Estimated by a model fitted to DFT

1. MnBi (10-10) (P63/mmc)/BaPd (010) (Cmcm) stack: estimated r2SCAN+rVV10 interface separation energy 1.07 J/m^2
2. Pt3Ge2 (100) (Pnma)/PbF2 (111) (Fm-3m) stack: estimated r2SCAN+rVV10 (remark: this method failed a lab check: work of separation) interface separation energy 0.72 J/m^2
3. Sr(001) on V-ended VB2(0001) (aluminium diboride structure): estimated r2SCAN+rVV10 (remark: this method has passed no lab check, and failed one on pairs that react) work of interfacial separation per unit area 1.61 J/m^2
4. Pd2Ge (10-10) (P-62m)/Rb2O (110) (Fm-3m) stack: estimated r2SCAN+rVV10 (remark: this method failed a lab check: work of separation) interface separation energy 1.34 J/m^2